Machine-learning estimates, not calculations

ML-predicted r2SCAN+rVV10 run on BaAgP (10-10)/PtO2 (110) finished: work of separation = 2.25 J/m²
ML-predicted r2SCAN+rVV10 run on Ti (0001)/MnF2 (101) (remark: this method failed a lab check: work of separation) finished: work of separation = 3.26 J/m²
ML-predicted r2SCAN+rVV10 run on Sr3SnO (100)/TbAs (100) finished: work of separation = 1.2 J/m²
ML-predicted r2SCAN+rVV10 run on R-3 BaSnF6(10-10) on P42/mmc PtS(101) finished: work of separation = 0.5 J/m²